A fitted model's guesses for known or invented materials (not calculations):

SiTiOx glass (Si:Ti = 89:11) / ML-DFT-HSE06 (remark: a learned potential made the glass) / predicted gap with tail states 5.4 eV
amorphous Zn0.54Li0.23W0.23O1.35 / ML-r2SCAN+rVV10 (remark: a learned potential made the glass) / formation energy per atom -2.0 eV atom⁻¹
orthorhombic Ba2In2O5, substitutional Nb on the In site (Nb_In) / ML-DD-RSH-CAM (remark: further charges may be stable) / donor level (+/0) above Ev 3.3 eV
amorphous Si13Sn20Sb4Se63 / ML-r2SCAN+rVV10 (remark: a learned potential made the glass) / Young's modulus 18 GPa
Sr4(BO3)2(O2) (space group No. 2) / ML-DFT-r2SCAN / shear modulus G 29 GPa
ML InSe supported on Pt(111) / ML-r2SCAN+rVV10 with HSE06 band edges (remark: this method failed a lab check) / n-type Schottky barrier 0.7 eV
Ba2Sr2Hf3CN8 (space group Pbca), (100) surface / ML-r2SCAN+rVV10 / VBM depth below vacuum 2.9 eV
H2SO4 (space group P212121) / ML-r2SCAN+rVV10 (remark: without LO-TO splitting) / highest phonon wavenumber at q = 0 (without LO–TO splitting) 3213 1/cm
iron nickel boride (Fe3NiB8) (space group No. 6) / ML-DFT-r2SCAN / predicted bandgap 0.0 eV
barium silver neptunium sulfide (Ba2Ag2NpS5) (space group No. 82) / ML-r2SCAN+rVV10 / effective mass of a hole (m*h) 1.4 m_0
NbFeSb(110) [F-43m] on a SnF4(001) [I4/mmm] substrate / ML-r2SCAN+rVV10 (remark: this method failed a lab check) / interfacial work of separation 1.3 J/m²
Al3SiTe2 (space group C2/m) / ML-r2SCAN+rVV10 / shear modulus G 18 GPa
interface of Hg0.3125Mg0.6875Se with Hg0.5Cd0.5S0.9375Se0.0625 on GaP0.1875Sb0.8125(001) / ML-HSE06 with spin–orbit coupling (remark: this method failed a lab check) / valence-band edge of Hg0.3125Mg0.6875Se above that of Hg0.5Cd0.5S0.9375Se0.0625 -0.1 eV
potassium copper telluride (KCu3Te2) (space group No. 12), missing K atom (V_K), Δμ at the growth limit of lowest defect ΔHf / ML-r2SCAN+rVV10 with HSE06 band edges (remark: further charges may be stable) / formation energy ΔEf with the Fermi level at the center of the bandgap -0.5 eV
Cr3TiTe8 (space group R-3m) / ML-DFT-r2SCAN / unscreened plasma frequency 2.9 eV
interface of Al0.375Ga0.625As0.625P0.375 with In0.0625Al0.9375As0.5625P0.4375 on GaAs(110) / ML-HSE06 with spin–orbit coupling (remark: this method failed a lab check) / valence-band edge of Al0.375Ga0.625As0.625P0.375 above that of In0.0625Al0.9375As0.5625P0.4375 0.4 eV